Surrogate-model predictions for possibly hypothetical materials (not calculations):

compound; space group; system; theory; remark; result
TiO2(110) (P42/mnm) grown on MgSiN2(010), fit 2; -; -; ML-r2SCAN+rVV10; this method failed a lab check; separation work 1.4 J m⁻²
Ti3Au2; P4/mbm; (201) surface; ML-r2SCAN; -; electron work function 4.1 eV
Zn4TeSe3; R3m; temperature: 300; ML-r2SCAN; -; Tr(κL)/3 of the isotopically pure material at 300 K (BTE, r2SCAN functional) 13 W m⁻¹ K⁻¹
SmPd2Al3; No. 191; -; ML-r2SCAN; -; ρ(300 K) 15 μΩ cm
Ga3PSe3; No. 31; gallium vacancy; ML-r2SCAN with HSE06 band edges; further charges may be stable; trap level Et − Ev (0/-) 0.3 eV
GaN–amorphous Nb0.6Ti0.4O1.97N0.22 interface; -; -; ML-r2SCAN with hybrid band edges; "a learned potential made the glass; this method failed a lab check"; ΔEc (Nb0.6Ti0.4O1.97N0.22 minus GaN) 0.5 eV
Ge3O4; No. 135; -; ML-r2SCAN+rVV10; -; conduction-band effective mass 0.5 m_0
MgZnCl4; No. 156; -; ML-r2SCAN+rVV10; -; hole effective mass mp* 3.1 m_0
Al0.5Ga0.5As0.9375P0.0625/Si0.46875Ge0.53125 heterostructure on a (001) GaAs substrate; -; -; ML-HSE06+SOC; this method failed a lab check; conduction band offset ΔEc (positive if lower in Al0.5Ga0.5As0.9375P0.0625) -0.5 eV
ZrTa4N; No. 139; -; ML-r2SCAN; -; estimated band gap 0.0 eV
Zr3O7; No. 7; -; ML-r2SCAN+rVV10; -; modulus of rigidity 71 GPa
KTaO3/K0.5Ag0.5Ta0.25Nb0.75O3 heterostructure on a (001) CaSnO3 substrate; -; -; an ML model of a dielectric-dependent hybrid+SOC; this method failed a lab check; conduction band offset ΔEc (positive if lower in KTaO3) -0.5 eV
interface between CuPd(110) and ruthenium diboride-structured OsB2(110); -; -; ML-r2SCAN+rVV10; this method failed a lab check; ideal work of separation (W_sep) 3.7 J m⁻²
KTaO3/CaZrO3 heterostructure on a (001) AgTaO3 substrate; -; -; an ML model of a dielectric-dependent hybrid+SOC; this method failed a lab check; valence band offset ΔEv (positive if lower in CaZrO3) 0.1 eV
CdMnGeO4; No. 91; -; ML-r2SCAN+U; without LO-TO splitting; ω_max(Γ) 695 cm^-1
Ca2Cu(OH)4F2; No. 99; -; ML-HSE06; -; high-frequency relative permittivity 2.6
Mg5Rh6Te(221) surface; No. 65; -; an ML model of the study of adsorption in HSE06+D4 (starting from r2SCAN's structures); -; energy of adsorption of COOH from the D4-corrected HSE06 hybrid functional -2.1 eV
LaC2/Ga2AsSb(110) interface; -; -; ML-r2SCAN with HSE06 band edges; this method failed a lab check; Schottky barrier to the conduction band 0.0 eV
glassy Ge9Sb28Se63; -; -; ML-r2SCAN; a learned potential made the glass; static relative permittivity 19
In0.5625Al0.3125Ga0.125P/In0.0625Al0.375Ga0.5625As heterostructure on a (001) In0.375Ga0.625P substrate; -; -; ML-HSE06+SOC; this method failed a lab check; conduction band offset ΔEc (positive if lower in In0.5625Al0.3125Ga0.125P) 0.0 eV
NbAu2; No. 139; -; ML-r2SCAN; -; plasma energy ħω_p 5.3 eV
film of Ti8C5(0001) on BaAgP(11-20), fit 3; -; -; ML-r2SCAN+rVV10 with HSE06 band edges; this method failed a lab check; Schottky barrier to the conduction band 0.2 eV
C4H10I3NOPb(014) surface; No. 19; -; ML-RPBE; -; DFT-RPBE adsorption energy E_ads of H 0.9 eV
glassy (HfO2)0.47(ZrO2)0.437(B2O3)0.093; -; -; ML-r2SCAN+rVV10; a learned potential made the glass; formation energy -3.5 eV/atom
Cs2K3UO6; No. 4; -; ML-r2SCAN; -; conduction-band effective mass 34 m_0
Ca3GaP; No. 62; -; ML-PBEsol; -; compression modulus 37 GPa
Zr3V6Se3O10; Pmma; -; ML-HSE06; -; estimated band gap 1.6 eV
NaTaO3/Ba0.5Pb0.5TiO3 on SrTiO3(001); -; -; an ML model of a dielectric-dependent hybrid+SOC; this method failed a lab check; valence band offset ΔEv (positive if lower in Ba0.5Pb0.5TiO3) -1.4 eV
AlP0.4375Sb0.5625/In0.25Al0.75As0.375P0.625 heterostructure on a (001) GaAs substrate; -; -; ML-HSE06+SOC; this method failed a lab check; valence band offset ΔEv (positive if lower in In0.25Al0.75As0.375P0.625) 0.9 eV
amorphous HfO2 covered by LuIr; -; -; ML-r2SCAN; a learned potential made the glass; work of adhesion Wad for rigid separation 3.5 J m⁻²
glassy Ga14Ge5Se81; -; -; ML-r2SCAN+D3; a learned potential made the glass; formation energy -0.2 eV/atom
C13H23ClO; No. 4; -; ML-r2SCAN+rVV10; -; estimated band gap 4.9 eV